Ba3Al4Ge4 (C2/m) by ML-DFT-r2SCAN => dielectric loss factor ε″ at 633 nm wavelength 15.9
ZrMg3Ir2 (Pmmn) by ML-DFT-r2SCAN (remark: probably metallic, and in good metals electrons carry most of the heat) => minimum lattice thermal conductivity κ_min 0.710 W/mK
BiInS3 (P2_1/m), (001) surface plane, from the bulk band edges by ML-r2SCAN+rVV10 => E_vac − E_CBM 4.78 eV
Sr2Mg3Sc2Fe (I4mm) by ML-DFT-r2SCAN => C33 46 GPa